Estimates, from a fitted model

# ML-estimated direct bandgap [electron-volts]; ML-estimated fundamental band gap [eV]; ML-estimated incompressibility [GPa]; ML-estimated formation enthalpy [eV atom⁻¹]
Sn0.07Ge0.93, 0.61, 0.54, 71, -0.01
AgYSrS3, 2.94, 2.73, 59, -1.86
KSb2Cl7, 4.14, 3.65, 15, -1.25
Al0.18Ga1.82O3, 5.28, 5.10, 190, -2.36
P63/mmc MoRe0.001S1.999, 1.87, 1.81, 53, -1.00
Hg4SnSe6, 0.72, 0.84, 36, -0.29
Eu6Ti4SiAg4O18, 2.08, 2.10, 120, -2.86
ScI3, 2.74, 2.76, 14, -1.40
GeS0.91Se0.09, 1.58, 1.55, 36, -0.34
Cd0.98OZn0.02, 2.19, 2.48, 150, -1.34
MgCsAsS4, 3.14, 2.71, 18, -0.97
Al5Tb3S12, 3.16, 3.11, 74, -1.74
CuErSrO3, 3.77, 3.36, 110, -2.82
Ta4K2O11, 4.48, 3.94, 130, -2.98
Ge0.24Sn0.76S, 1.36, 1.28, 36, -0.50
GeC0.3Si0.7, 1.34, 1.02, 100, 0.07